This document contains no calculations or measurements, only machine-learned estimates of what each named method would give. Some random noise has been added.

For Rh(001) on 4H-type SiC(10-10) with 8.6 O atoms per square nanometre trapped beneath the film (remark: this method failed its lab check), the ML-r2SCAN+rVV10 work of separation after relaxation is about 2.4 J/m2.
The ML-r2SCAN prediction for the dopant segregation energy (positive if the dopant prefers the semiconductor interior to every interface site) of the Pd_i defect at the interface of LaSe (relaxed from COD 1539378) on Si(111) (remark: an idealized interface) is -1.5 eV.
When one Au atom in an interstitial position next to substitutional N on the O site in hexagonal La2O3 is treated with ML-HSE06, the pair binding energy (energy of the isolated neutral defects minus that of the neutral pair) is 1.76 eV.
Evaluating the neutral-pair binding energy (positive when the pair is more stable than its separate neutral parts) for a single Li interstitial paired with substitutional Ru on the Al site at nearest-neighbour distance in LaAlO3 with ML-HSE06 gives 1.0 eV.
Method: ML-HSE06; property: stepwise interstitial binding energy; structure: the defect in silicon made by adding interstitial Ti to the C3V complex (remark: all defects neutral); value: 4.28 eV.
Within the ML-HSE06 approximation, the pair binding strength (energy by which the neutral pair lies below its separate neutral constituents) for Si with one vanadium atom in an interstitial position sitting right next to the Nb_i defect takes the value about 0.9 eV.
ML-HSE06 | the complex formed when one Pd atom in an interstitial position joins a dopant-vacancy complex of composition Ga2V in germanium | sequential binding energy (energy with which the preformed neutral cluster holds one further neutral interstitial) | 3.22 eV
Here the pair binding strength (energy by which the neutral pair lies below its separate neutral constituents) for a defect pair in zircon, ZrSiO4 with an interstitial Cl atom next to substitutional Ru on the Zr site is given by ML-HSE06 as 3.13 eV.
For reference, the ML-HSE06 neutral-state binding energy for one Ti atom in an interstitial position as a nearest neighbour of a single Zn atom replacing Ga in zinc-blende GaP is 2.4 eV.
The table lists the ML-r2SCAN relaxed work of adhesion for Ag(111) in contact with SiO2(001) (α-cristobalite structure) across an interface containing an amount of O equivalent to 0.95 ML (remark: not checked against measurements) as 1.89 J/m2.
Modelling Sn substituting for W and the Nb_i defect side by side in bulk 2H-WS2 with ML-HSE06, one finds that the neutral-state binding energy is about 1.7 eV.
The ML-HSE06 data give the defect binding energy (pair and separate parts all uncharged, positive means bound) for a complex of Sb at a site normally held by Si and Ni on a host lattice site at nearest-neighbour separation in silicon as about 1.6 eV.
When a monovacancy with two Mg and one S substituted in its first shell in Si (remark: all defects neutral) is treated with ML-HSE06, the total cluster binding energy is 6.84 eV.
The ML-r2SCAN functional places the dopant segregation energy (positive if the dopant prefers the semiconductor interior to every interface site) for substitutional Be on the Si site at the Si(110) face beneath a layer of GdSi (remark: an idealized interface) at -1.8 eV.
ML-r2SCAN | a substitutional B atom at the interface of Si(001) with an overlayer of amorphous ScTaO4 (remark: an idealized interface; a learned potential made the glass) | dopant segregation energy (positive if the dopant prefers the semiconductor interior to every interface site) | 0.0 eV
We report the ML-HSE06 binding energy for the 1NN complex of an extra Hf atom between lattice sites with an interstitial W atom in SiGe (F-43m) (remark: all defects neutral) as about 1.1 eV.
Result for a vacancy decorated with two Sn and two In on adjacent substitutional sites in Si (remark: all defects neutral), ML-HSE06 level, total cluster binding energy: 5.3 eV.
